Estimated by a model fitted to DFT

crystal & symmetry & case & method & result \\
\hline
GaN (gallium nitride) & - & Cu_i-Ni_i associate & ML-estimated HSE06 & binding energy Eb (isolated defects minus complex) for (Cu_i-Ni_i)^- formed from Cu_i^- + Ni_i^0 0.62 eV \\
monoclinic HfO2 & P21/c & Se on O's site next to interstitial H & ML-predicted HSE06 & binding energy Eb (isolated defects minus complex) for (Se_O-H_i)^+ formed from Se_O^0 + H_i^+ 0.35 eV \\